Estimated by a model fitted to DFT

{"compound": "tetragonal WB(112)/CsCl-type VTc(100)", "method": "estimated r²SCAN+rVV10", "separation work [J/m2]": 5.71}
{"compound": "cubic LaPb3(100)/trirutile-type MgTa2O6(101)", "method": "estimated r²SCAN+rVV10", "remark": "this method failed a lab check: work of separation", "separation work [J/m2]": 1.06}
{"compound": "cubic Ge(100)/orthorhombic LaOS(201)", "method": "estimated r²SCAN+rVV10", "separation work [J/m2]": 1.64}
{"compound": "interface between RuAl(110) and Ta-terminated Ta2AlC(0001) (211 MAX structure)", "method": "estimated r²SCAN+rVV10", "remark": "this method has passed no lab check, and failed one on pairs that react", "ideal work of separation (W_sep) [J/m2]": 5.25}